Surrogate-model predictions for known or invented materials.

Within ML-r2SCAN, hexagonal intermetallic La$_2$AgAuSn$_2$ (P-6m2) is found to have a cohesive energy of the solid of 4.27 eV atom⁻¹.

Within ML-r2SCAN, monoclinic intermetallic Sc$_5$Hf$_2$Zr$_4$ (C2/m) is found to have a cohesive energy of the solid of 5.04 eV atom⁻¹.